Machine-learning estimates, not calculations

{"compound": "monoclinic HfO2", "space_group": "P21/c", "system": "F on the O site beside substitutional Ag on the Hf sublattice", "method": "ML-estimated HSE06", "remark": "shallow levels aren't counted", "-1/-2 charge-state transition energy above the VBM [eV]": 1.79}
{"compound": "monoclinic ZrO2", "system": "complex of C replacing an O atom and a Se_O substitution", "method": "surrogate HSE06", "remark": "shallow levels aren't counted", "transition level above valence band (+6/+4) [eV]": 2.54}
{"compound": "fluorite CeO2", "system": "single Mo atom replacing Ce with P on the O sublattice as its nearest neighbour", "method": "estimated HSE06", "remark": "shallow levels aren't counted", "0/-1 ionization level above the VBM [eV]": 2.99}
{"compound": "α-quartz SiO2", "system": "Al on Si's site next to Li on Si's site", "method": "ML-predicted HSE06", "remark": "shallow levels aren't counted", "transition level above valence band (+2/+1) [eV]": 0.01}
{"compound": "tetragonal SrTiO3", "system": "Hf on Sr's site next to Zr on Ti's site", "method": "ML-HSE06", "remark": "shallow levels aren't counted", "ε(+2/+1) − E_V [eV]": 3.24}
{"compound": "C-type Y2O3", "system": "one Te atom in place of a host O atom with one H atom in an interstitial position as its nearest neighbour", "method": "surrogate HSE06", "remark": "shallow levels aren't counted", "ε(+5/+3) above the valence band maximum [eV]": 0.34}
{"compound": "rutile SnO2", "space_group": "P42/mnm", "system": "substitutional F on the O sublattice paired with S replacing an O atom", "method": "ML-estimated HSE06", "remark": "shallow levels aren't counted", "location of ε(+3/+1) above the valence band edge [eV]": 0.96}
{"compound": "3C-SiC", "system": "nearest-neighbour configuration of one B atom in place of a host C atom and an extra Cu atom between lattice sites", "method": "ML-HSE06", "remark": "shallow levels aren't counted", "transition level for +1/0 relative to the VBM [eV]": 0.31}